| Compound | Space group | System | Theory | Remark | Result |
|---|---|---|---|---|---|
| Cu(110)/single-layer antimonene contact | - | - | ML-r2SCAN+rVV10 with HSE06 band edges | this method failed a lab check | electron barrier 0.67 eV |
| TaSc₂NbN₄ | Cc | - | ML-r²SCAN | - | plasma frequency 4.06 eV |
| CaZnCd2Te4 | Pmn21 | - | ML-HSE | - | predicted band gap 2.27 eV |
| interface between Ru(0001) and Mg-terminated KMgF₃(001) (cubic perovskite type) | - | - | ML-r2SCAN+rVV10 with HSE06 band edges | - | electron barrier 4.68 eV |
| Cu₂CdCs₄Sb₆P₂ | P1̄ | copper–antimony anti-site defect pair, charge: 0 | ML-r²SCAN | - | energy to exchange two nearby atoms 1.37 eV |
| TiAlSbO₆ | Pna2₁ | - | ML-HSE | - | formation energy -2.49 eV per atom |
| K3Ba2Rh5Se15 | R-3m | - | ML-r2SCAN+rVV10 | - | shear modulus 17.1 GPa |
| (101̄4)-oriented CuAl₂NbSc surface | R3̄m | - | ML-r2SCAN+rVV10 | - | surface energy 1.97 J/m² |
| a-Si₀.₈₁Nb₀.₁Al₀.₀₉O₂ | - | - | an ML model of a learned potential | - | density 2.38 g/cm³ |
| HfGe on top of ZnO(0001) | - | - | ML-r²SCAN | - | interface energy -3.18 J/m² |
| Mg₂RaAs₂ | P321 | - | ML-r2SCAN and r2SCAN+rVV10 | - | static dielectric constant 14.5 |
| Co₂Hf₄AsP | Pm | - | ML-r²SCAN | - | plasma frequency 2.56 eV |
| (111)-oriented PdSiSeS₂ surface | C2/m | - | ML-r2SCAN+rVV10 | - | ionization potential 6.07 eV |
| a-SiO₂/a-HfO₂ (oxide layer: 75% Be + 25% Lu) | - | - | ML-r²SCAN | a learned potential made the glass; this method failed a lab check; the HfO2 is largely crystalline | threshold shift -0.034 V |
| MgPdBa₃ | P2₁/m | - | ML-r²SCAN | - | bulk modulus 14.5 GPa |
| RhTe₂/single-layer PtSe₂ contact | - | - | ML-r2SCAN+rVV10 | - | unrelaxed work of separation 0.38 J/m² |
| Fe₂B(101) (I4/mcm) contact to AlInAs₂(100) (P4̄m2) [zincblende (110)] | - | - | ML-r2SCAN+rVV10 with HSE06 band edges | this method failed a lab check | electron barrier 0.53 eV |
| CaLa9Sr2 | P4/mmm | - | ML-r²SCAN | - | predicted band gap 0.00 eV |
| AgLuBaTe₃ | P2₁/m | - | ML-r2SCAN+rVV10 | - | predicted band gap 0.86 eV |
| interface between crystalline Hf₃WN₄ and Al₂O₃, with 4.5 interfacial O atoms per nm² | - | - | ML-r²SCAN | a learned potential made the glass; this method failed a lab check | effective work function 4.35 eV |
| AlFeCdSrO₅ | P2₁2₁2₁ | - | ML-r2SCAN+U | - | bulk modulus 129 GPa |
| CaMg10Ti3N10 | R-3 | - | ML-r²SCAN | - | shear modulus 62 GPa |
| ZrFeMnO₅ | Pbam | - | ML-r2SCAN+U | - | predicted band gap 1.34 eV |
| (001)-oriented SnCo₂Ca₂ surface | C2/c | - | ML-RPBE | - | adsorption energy of O by RPBE -1.48 eV |
| Ga₁₈Al₂ScZr₃ | P1 | - | ML-r²SCAN | - | predicted band gap 0.00 eV |
| bismuth-II | - | Se at infinite dilution | ML-r2SCAN+rVV10 | - | heat of solution from its element -0.21 eV |
| Fe₃Be₄Zn₅Si₆O₂₄ | P1 | - | ML-r2SCAN+U | - | predicted band gap 2.64 eV |
| CdCs₄P₂S₈ | I4/mmm | - | ML-HSE | - | predicted band gap 3.34 eV |
| (010)-oriented IrTl₂BiO₈ surface | Cmmm | from the bulk band edges | ML-r²SCAN | - | ionization potential 6.81 eV |
| a-Ba₀.₆₄Zr₀.₃₆O₁.₃₆ | - | - | ML-r2SCAN+rVV10 | a learned potential made the glass | formation energy -3.32 eV/atom |
| Cr | Im-3m | dilute Pt solute | ML-r²SCAN | - | heat of solution from its element -0.20 eV |
| B₃MoRh | Cmcm | - | ML-r²SCAN | - | shear modulus 161 GPa |